{"compound": "hexagonal scandium cobalt germanide (ScCo₃Ge₂)", "space_group": "P6/mmm", "system": "Ge hopping between interstitial positions, path: the easiest", "method": "ML-r2SCAN on a learned potential's paths", "migration energy barrier [eV]": 0.79}
{"compound": "Nb2Se", "space_group": "P-62m", "system": "(10-10) surface", "method": "ML-r²SCAN", "surface energy γ [J/m^2]": 0.99}
{"compound": "56.1SiO₂–23Al₂O₃–20.9Sc₂O₃ glass (mol%)", "method": "ML-r²SCAN", "remark": "a learned potential made the glass", "energy of formation (E_form) [eV per atom]": -3.19}
{"compound": "olivine-type Mn₂SiSe₄", "method": "ML-r²SCAN", "bulk modulus B [GPa]": 53}
{"compound": "tetragonal AgGaS₂ (silver gallium disulfide)", "space_group": "I4̄2d", "system": "neutral missing Ga atom (V_Ga), Ga-rich", "method": "ML-r²SCAN", "defect formation energy [eV]": 4.75}
{"compound": "orthorhombic calcium lanthanum gold selenide (CaLaAuSe₃)", "space_group": "Cmcm", "method": "ML-r²SCAN", "mean κ_lat at room temperature with no phonon–isotope scattering (r2SCAN phonon BTE) [W/(m K)]": 0.75}
{"compound": "trigonal sodium cadmium molybdenum oxide (Na₆Cd₅Mo₁₁O₂₂)", "space_group": "P3m1", "method": "ML-r2SCAN+rVV10", "E_form [eV per atom]": -1.80}
{"compound": "K3SbTe4", "space_group": "Pnma", "system": "(001) surface", "method": "ML-r2SCAN+rVV10", "ionization energy [eV]": 4.65}
{"compound": "NbSe₂ contact to 1L α-In₂Se₃ (octahedral In down)", "method": "ML-r2SCAN+rVV10 with HSE06 band edges", "remark": "this method failed a lab check", "Schottky barrier to the conduction band [eV]": 0.34}
{"compound": "Mg6CoGa2", "space_group": "Imm2", "method": "ML-r²SCAN", "ħω_p [eV]": 3.71}
{"compound": "BAs(110) contacted by LaPt₂(111)", "method": "ML-r2SCAN+rVV10 with HSE06 band edges", "remark": "this method failed a lab check", "Schottky barrier to the conduction band [eV]": 1.40}
{"compound": "WS₂(0001)/WSi₂(101) junction, coincidence cell 2", "method": "ML-r2SCAN+rVV10", "remark": "this method failed a lab check", "ideal work of separation [J/m^2]": 0.39}
{"compound": "Ga₂AsP(001) contacted by Ta₂Co", "method": "ML-r²SCAN", "interfacial energy [J/m^2]": 0.71}
{"compound": "triclinic ordered K₂.₅Rb₂.₅U₂O₄F₉", "space_group": "P1̄", "method": "ML-r²SCAN", "shear modulus G [GPa]": 12.3}
{"compound": "MgS(100)/cubic C(110)", "method": "ML-r2SCAN+rVV10 with HSE06 band edges", "valence band step from the substrate to the film [eV]": -0.65}
{"compound": "orthorhombic francium molybdenum fluoride (FrMoF₆)", "space_group": "Immm", "method": "ML-r2SCAN+U", "E_form [eV per atom]": -2.86}
{"compound": "rhombohedral Mg₅O₄S", "space_group": "R3̄m", "method": "ML-r²SCAN", "E_form [eV per atom]": -2.66}
{"compound": "monoclinic AgCuSb₂Se₄", "space_group": "P2₁/c", "method": "ML-r2SCAN+rVV10", "m_h* [m_0]": 0.95}
{"compound": "hexagonal GaN(112̄0) contacted by NbSe₃(001)", "method": "ML-r2SCAN+rVV10 with HSE06 band edges", "remark": "this method failed a lab check", "Schottky barrier to the conduction band [eV]": 1.70}
{"compound": "AuAl2Cr3Se8", "space_group": "R3m", "system": "at 300 K", "method": "ML-r²SCAN", "lattice thermal conductivity without isotope scattering [W/(m K)]": 2.39}
{"compound": "cubic CoF₃ (cobaltic fluoride)", "space_group": "Fd3̄m", "method": "ML-r²SCAN", "shear modulus G [GPa]": 38.3}
{"compound": "InP(001) contacted by BeAu", "method": "ML-r2SCAN with HSE06 band edges", "remark": "this method failed a lab check", "Schottky barrier to the conduction band [eV]": 0.42}
{"compound": "monoclinic Cd₆Te₃SeS₂", "space_group": "C2/m", "method": "ML-r2SCAN+rVV10", "shear modulus G [GPa]": 23.6}
{"compound": "In0.5Al0.125Ga0.375As/Al0.5Ga0.5As0.75Sb0.25 on In0.375Al0.625As(001)", "method": "ML-HSE06+SOC", "remark": "this method failed a lab check", "conduction band step from the first layer to the second layer [eV]": 0.70}
{"compound": "SrCo2O4", "space_group": "Fd-3m", "system": "Li on Sr's site", "method": "ML-HSE06", "remark": "further charges may be stable", "acceptor ionization energy (0/1-) [eV]": 0.65}
{"compound": "Al4SbP3", "space_group": "Pmn21", "system": "(010) surface", "method": "ML-r²SCAN", "surface energy γ [J/m^2]": 0.78}
{"compound": "ThCu2Ge2", "space_group": "I4/mmm", "system": "(103) surface", "method": "ML-r2SCAN+rVV10", "surface energy γ [J/m^2]": 1.24}
{"compound": "CaV2O6", "space_group": "C2/m", "method": "ML-r²SCAN", "mean κ_lat at room temperature with no phonon–isotope scattering (r2SCAN phonon BTE) [W/(m K)]": 3.9}
{"compound": "Mg4NH5", "space_group": "R-3m", "method": "ML-r2SCAN+rVV10", "shear modulus G [GPa]": 39.4}
{"compound": "(110) cubic intermetallic Rh₃Sn₇ surface", "space_group": "Im3̄m", "method": "ML-r²SCAN", "workfunction [eV]": 4.36}
{"compound": "Si₁₋ₓGeₓ (x = 0.375)/Si₁₋ₓGeₓ (x = 0.28125) interface, (001) orientation, at the in-plane lattice constant of Si₀.₅Ge₀.₅", "method": "ML-HSE06+SOC", "remark": "this method failed a lab check", "conduction band step from the first layer to the second layer [eV]": -0.09}
{"compound": "film of largely disordered CrY on SiO₂", "method": "ML-r²SCAN", "remark": "a learned potential made the glass; this method failed a lab check", "effective work function (EWF) [eV]": 3.13}